According to ML-DFT (r2SCAN), Ca₂BiPtO₆ (No. 14) has an unscreened plasma frequency of 1.54 eV.